| crystal | space group | method | remark | result |
|---|---|---|---|---|
| C5H11Cl3GaN | P-1 | ML-r2SCAN+rVV10 | - | hole mass 8.1 m_e |
| ScNbO4 | Cmcm | ML-DFT-r2SCAN | - | static dielectric constant 14.7 |
| NdSr5 | P6/mmm | ML-DFT-r2SCAN | - | phonon-limited resistivity at 300 K 67 μΩ cm |
| Si0.84375Ge0.15625/Si0.1875Ge0.8125 on GaAs(110) | - | ML-HSE06 with spin–orbit coupling | this method failed a lab check | electron barrier from the first layer into the second 0.38 eV |